Estimated by a model fitted to DFT

Compound; Space group; Case; Theory; Remark; Result
2H-WSe2; P63/mmc; Mg on W's site next to Sb on W's site; estimated HSE06; -; binding energy (positive if they attract) (Mg_W(-2) + Sb_W(-1) → Mg_W–Sb_W(-3)) -0.75 eV
c-In2O3; -; defect pair of C at an interstitial site and Mn at an interstitial site; ML-predicted HSE06; -; binding energy (positive if they attract) (C_i(+1) + Mn_i(+1) → C_i–Mn_i(+2)) 0.72 eV
wurtzite GaN; P63mc; defect pair of Si incorporated on the Ga sublattice and a vacancy on the Ga sublattice; ML-predicted HSE06; -; binding energy (positive if they attract) (Si_Ga(+1) + v_Ga(-2) → Si_Ga–v_Ga(-1)) 1.23 eV
ZrSiO4; I41/amd; Sc on Si's site next to interstitial Mn; surrogate HSE06; -; binding energy (positive if they attract) (Sc_Si(-1) + Mn_i(+4) → Sc_Si–Mn_i(+3)) 2.12 eV
rhombohedral AlLaO3; R-3c; defect pair of Be incorporated on the Al sublattice and a La antisite on the O site; surrogate HSE06; -; binding energy (positive if they attract) (Fermi level at the conduction band's bottom) 1.17 eV
ZB GaAs; -; defect pair of Na incorporated on the Ga sublattice and Zn incorporated on the Ga sublattice; estimated HSE06; shallow levels aren't counted; transition level above valence band (-2/-3) 0.75 eV
alpha-Ge; -; defect pair of substitutional Zn and Be at an interstitial site; estimated HSE06; -; binding energy (positive if they attract) (Zn_Ge(-2) + Be_i(+2) → Zn_Ge–Be_i(0)) 1.58 eV
alpha-quartz SiO2; -; defect pair of Sn incorporated on the Si sublattice and Te incorporated on the O sublattice; ML-predicted HSE06; -; binding energy (positive if they attract) (Fermi level at the valence band's top) 2.17 eV
cubic BN; -; defect pair of F incorporated on the N sublattice and Mg incorporated on the B sublattice; estimated HSE06; -; binding energy (positive if they attract) (F_N(+2) + Mg_B(-1) → F_N–Mg_B(+1)) 3.3 eV
beta-SiC; -; defect pair of B incorporated on the C sublattice and Ru incorporated on the Si sublattice; ML-predicted HSE06; shallow levels aren't counted; transition level above valence band (+1/0) 1.68 eV
anatase TiO2; -; diffusion of interstitial Se, q=+6; estimated HSE06; -; migration barrier 2.27 eV
zircon-type HfSiO4; -; defect pair of Fe incorporated on the Hf sublattice and Sc incorporated on the Si sublattice; ML-HSE06; shallow levels aren't counted; transition level above valence band (+2/+1) 0.03 eV
wurtzite AlN; P63mc; Se on N's site next to interstitial Li; ML-predicted HSE06; -; binding energy (positive if they attract) (Se_N(0) + Li_i(+1) → Se_N–Li_i(+1)) 0.34 eV
2H-MoS2; P63/mmc; Cl on S's site next to interstitial F; ML-predicted HSE06; -; binding energy (positive if they attract) (Cl_S(0) + F_i(-1) → Cl_S–F_i(-1)) 0.26 eV
alpha-quartz GeO2; -; defect pair of Ca incorporated on the Ge sublattice and F incorporated on the O sublattice; estimated HSE06; shallow levels aren't counted; transition level above valence band (0/-1) 1.95 eV
sapphire (Al2O3); -; defect pair of As incorporated on the O sublattice and Ti incorporated on the Al sublattice; ML-estimated HSE06; -; binding energy (positive if they attract) (As_O(-1) + Ti_Al(-1) → As_O–Ti_Al(-2)) -0.11 eV